Estimates, from a fitted model

Caption: Tl3FeSnRu2 unit cell. ML-estimated melting point: 900 kelvin. Caption: Hf3Mg2Co6Si7 unit cell. ML-estimated melting point: 1700 kelvin. Caption: Gd26Ru8Sn9 unit cell. ML-estimated melting point: 1500 kelvin. Caption: Ba2B5Os3 unit cell. ML-estimated melting point: 2100 kelvin.